Surrogate-model predictions for known or invented materials (not calculations)

* ZnC2S2O6F6 (R-3): ML-r²SCAN+rVV10 electron effective mass m* 0.90 m0